Output of a DFT surrogate for real and hypothetical materials (not first-principles results).

ML-r2SCAN+rVV10 predicts that amorphous Sb44Ge32Te24 (remark: a learned potential made the glass) has a density (d) of 5.82 g cm⁻³. ML-r2SCAN+rVV10 gives amorphous AlSiLaON (20.7 at.% Al, 15.8 at.% Si, 4.1 at.% La, 40.4 at.% O and 19 at.% N) (remark: a learned potential made the glass) a density (d) of 3.42 g cm⁻³. ML-r2SCAN+rVV10 predicts that amorphous aluminum silicon zirconium oxide (Al0.47Si0.35Zr0.18O1.765) (remark: a learned potential made the glass) has a density (d) of 3.25 g cm⁻³. ML-r2SCAN+rVV10 gives amorphous In46Si25Sn16Mg13 oxide (remark: a learned potential made the glass) a density (d) of 5.34 g cm⁻³. ML-r2SCAN+rVV10 predicts that amorphous Al64La24Ti12 oxide (remark: a learned potential made the glass) has a density (d) of 4.20 g cm⁻³. ML-r2SCAN+rVV10 predicts that amorphous IGO (Ga:In = 98:2) (remark: a learned potential made the glass) has a density (d) of 5.29 g cm⁻³. ML-r2SCAN+rVV10 predicts that amorphous Sn52W26Zn22 oxide (remark: a learned potential made the glass) has a density (d) of 6.46 g cm⁻³. ML-r2SCAN+rVV10 predicts that amorphous Sb-Se (37 at.% Se, balance Sb) (remark: a learned potential made the glass) has a density (d) of 5.71 g cm⁻³. ML-r2SCAN+rVV10 predicts that amorphous Al76B15Si9 oxynitride with 36% N (remark: a learned potential made the glass) has a density (d) of 2.95 g cm⁻³. ML-r2SCAN+rVV10 predicts that amorphous Mg82B18 oxide (remark: a learned potential made the glass) has a density (d) of 2.85 g cm⁻³. ML-r2SCAN+rVV10 predicts that amorphous aluminum zirconium silicon oxide (Al0.64Zr0.26Si0.1O1.68) (remark: a learned potential made the glass) has a density (d) of 3.79 g cm⁻³. ML-DFT (r2SCAN) predicts that amorphous Fe-Au-Al (28 at.% Au and 16 at.% Al, balance Fe) (remark: a learned potential made the glass) has a density (d) of 10.20 g cm⁻³. ML-r2SCAN+rVV10 predicts that amorphous silicon phosphorus zirconium boron oxide (Si0.59P0.22Zr0.12B0.07O2.075) (remark: a learned potential made the glass) has a density (d) of 2.57 g cm⁻³. ML-r2SCAN+rVV10 gives amorphous SiAlYON (27.2 at.% Si, 6 at.% Al, 4.1 at.% Y, 48.9 at.% O and 13.8 at.% N) (remark: a learned potential made the glass) a density (d) of 2.93 g cm⁻³. ML-r2SCAN+rVV10 gives amorphous hafnium boron zirconium oxide (Hf0.53B0.26Zr0.21O1.87) (remark: a learned potential made the glass) a density (d) of 7.08 g cm⁻³. ML-r2SCAN+rVV10 predicts that amorphous silicon aluminum phosphorus oxide (Si0.51Al0.35P0.14O1.895) (remark: a learned potential made the glass) has a density (d) of 2.39 g cm⁻³. ML-DFT (r2SCAN) predicts that amorphous Hf-Fe-Co-B (31 at.% Fe, 22 at.% Co and 11 at.% B, balance Hf) (remark: a learned potential made the glass) has a density (d) of 11.26 g cm⁻³. ML-r2SCAN+rVV10 predicts that amorphous B52Co41Li7 oxide (remark: a learned potential made the glass) has a density (d) of 3.34 g cm⁻³. ML-r2SCAN+rVV10 gives amorphous BSiON (25.1 at.% B, 17.4 at.% Si, 27.6 at.% O and 29.9 at.% N) (remark: a learned potential made the glass) a density (d) of 2.26 g cm⁻³. ML-r2SCAN+rVV10 predicts that amorphous Te-Ga (26 at.% Ga, balance Te) (remark: a learned potential made the glass) has a density (d) of 5.44 g cm⁻³. ML-r2SCAN+rVV10 gives amorphous Te-Ge-Sb (33 at.% Ge and 24 at.% Sb, balance Te) (remark: a learned potential made the glass) a density (d) of 5.69 g cm⁻³. ML-DFT (r2SCAN) gives amorphous Fe54Co16B16Zr14 (remark: a learned potential made the glass) a density (d) of 7.40 g cm⁻³. ML-r2SCAN+rVV10 gives amorphous indium gallium titanium zinc oxide (In0.62Ga0.19Ti0.1Zn0.09O1.505) (remark: a learned potential made the glass) a density (d) of 6.25 g cm⁻³. ML-DFT (r2SCAN) gives amorphous W74Fe6P13N7 (remark: a learned potential made the glass) a density (d) of 16.18 g cm⁻³. ML-r2SCAN+rVV10 gives amorphous In57Si43 oxide (remark: a learned potential made the glass) a density (d) of 4.90 g cm⁻³. ML-r2SCAN+rVV10 predicts that amorphous Te-Se-Hf (13 at.% Se and 8 at.% Hf, balance Te) (remark: a learned potential made the glass) has a density (d) of 5.74 g cm⁻³. ML-r2SCAN+rVV10 predicts that amorphous W-Se-As (34 at.% Se and 6 at.% As, balance W) (remark: a learned potential made the glass) has a density (d) of 12.32 g cm⁻³. ML-r2SCAN+rVV10 gives amorphous Se-Ga-Ge-As (17 at.% Ga, 16 at.% Ge and 6 at.% As, balance Se) (remark: a learned potential made the glass) a density (d) of 4.45 g cm⁻³. ML-r2SCAN+rVV10 gives amorphous Al74Si20Na6 oxide (remark: a learned potential made the glass) a density (d) of 2.90 g cm⁻³. ML-DFT (r2SCAN) gives amorphous Si64B18Mn18 (remark: a learned potential made the glass) a density (d) of 4.24 g cm⁻³. ML-DFT (r2SCAN) gives amorphous Ta-B-Al (25 at.% B and 4 at.% Al, balance Ta) (remark: a learned potential made the glass) a density (d) of 14.55 g cm⁻³. ML-r2SCAN+rVV10 gives amorphous (Hf0.61Si0.23Zr0.16)O2 (remark: a learned potential made the glass) a density (d) of 7.16 g cm⁻³.